LaIn2 in Fd-3m, #227; ML-r2SCAN; plasma energy: 3.64 eV
Sr2Pt4ZnSn3 in P-4m2, #115; ML-r2SCAN; plasma energy: 4.54 eV
CoAlGe in P4/nmm; ML-r²SCAN, from the Fermi surface; average Drude plasma frequency: 4.22 eV
Zr6MnAl2 in P-62m, #189; ML-r2SCAN; plasma energy: 2.60 eV
CrMnFeGa in F-43m, #216; ML-r2SCAN; plasma energy: 3.50 eV
TiVFeCo in P4mm, #99; ML-r2SCAN; plasma energy: 3.92 eV
LaSc5 in R32, #155; ML-r2SCAN; plasma energy: 2.11 eV
Hf2RuAu6 in C2/m, #12; ML-r2SCAN; plasma energy: 3.47 eV
TaRe2Rh in P4/mmm, #123; ML-r2SCAN; plasma energy: 6.19 eV
Sr2Ga3Ge in C2/m, #12; ML-r2SCAN; plasma energy: 2.71 eV
ScMn8ZnGa in C2/m; ML-r2SCAN; plasma energy: 1.79 eV
SrIr2GeP in P4/nmm, #129; ML-r2SCAN; plasma energy: 3.94 eV
SrGaSn6 in P4/mmm, #123; ML-r2SCAN; plasma energy: 5.43 eV
Y3CoGe6Ir4 in Immm, #71; ML-r2SCAN; plasma energy: 2.88 eV
Sc2YPt2AgIn3 in Amm2; ML-r2SCAN; plasma energy: 3.65 eV
Al3Ni4Zn in Pmma, #51; ML-r2SCAN; plasma energy: 5.90 eV
FeCo4Ge in Cmme, #67; ML-r2SCAN; intraband plasma energy at the r2SCAN level: 4.95 eV
CoRh2Zn3 in P-3m1, #164; ML-r2SCAN; intraband plasma energy at the r2SCAN level: 4.84 eV
BaVZn4 in F-43m, #216; ML-r2SCAN; plasma energy: 2.93 eV
Ba4Ta14O23 in Cmmm, #65; ML-r²SCAN, from the Fermi surface; average Drude plasma frequency: 2.16 eV
Zr6PdGa in Pm-3, #200; ML-r2SCAN; plasma energy: 3.35 eV
ScZr2NbO in P4/mmm, #123; ML-r²SCAN, from the Fermi surface; average Drude plasma frequency: 4.48 eV
Y3AgGe3As2 in P-1; ML-r2SCAN; plasma energy: 2.66 eV
Cr6B4P4RhS in Cccm; ML-r2SCAN; plasma energy: 1.84 eV
Ag3Al4 in R3m, #160; ML-r2SCAN; plasma energy: 6.50 eV
Zr2ZnSb in Amm2, #38; ML-r2SCAN; plasma energy: 3.40 eV
Al2B15Pd2Au6C5 in Cm, #8; ML-r2SCAN; plasma energy: 3.21 eV
CaSi4Zr in Cmmm; ML-r2SCAN; plasma energy: 4.26 eV
Sr6RhTe2 in P-62m; ML-r2SCAN; plasma energy: 1.36 eV
CaPt4Zn8 in I4/mmm, #139; ML-r2SCAN; plasma energy: 5.86 eV
NbCr2Fe in F-43m, #216; ML-r2SCAN; plasma energy: 3.36 eV
Sc5Rh4Se in I4/m, #87; ML-r2SCAN; plasma energy: 3.49 eV